| Compound | Symmetry | Case | Functional | Remark | Result |
|---|---|---|---|---|---|
| a-Hf24.1Si7.8Zr3.5O52.3N12.3 | - | - | ML-r2SCAN+rVV10 | a learned potential made the glass | ρ 7.79 g/cc |
| La2Co3AgP4 | P-4m2 | - | ML-r2SCAN meta-GGA | - | estimated band-gap energy 0.00 eV |
| Cs2Tl12In2Hg4Pd2Au | P1 | - | ML-r2SCAN meta-GGA | - | heat of formation -0.13 eV/atom |
| ZrCr2 on AlP(001) | - | - | ML-r2SCAN with HSE06 band edges | this method failed a lab check | φ_Bn 0.51 eV |
| MgNi2F6 | P42/mnm | - | ML-HSE06 hybrid DFT | - | electronic part of the relative permittivity (ε_el) 2.25 |
| Mn3AsTe3 | P63/m | - | ML-r2SCAN+rVV10 | - | heat of formation -0.38 eV/atom |
| Hf2ON | R-3m | - | ML-r2SCAN meta-GGA | - | heat of formation -2.13 eV/atom |
| Rb2YScCdSe4S | P-1 | - | ML-HSE06 hybrid DFT | - | electronic part of the relative permittivity (ε_el) 5.09 |
| hexagonal NbN(10-10) on orthorhombic TiSi(001) | - | - | ML-r2SCAN+rVV10 | this method failed a lab check | work of interfacial separation 2.24 J/m^2 |
| trigonal SrGeTeO6(0001) on rhombohedral Bi2Te3(0001) | - | - | ML-r2SCAN+rVV10 | this method failed a lab check | work of interfacial separation 0.26 J/m^2 |
| Sr4ZrV3Au2C8 | P3m1 | - | ML-r2SCAN meta-GGA | - | heat of formation -0.34 eV/atom |
| TiCo3 | Pm-3m | (221) surface | ML-r2SCAN meta-GGA | - | work function φ 4.33 eV |